According to ML-HSE, Ra24Nb15InO64 (space group #160) has an estimated electronic band gap of 4.28 eV.
According to ML-HSE, MgPdW2O8 (space group P42/mmc) has an estimated electronic band gap of 3.57 eV.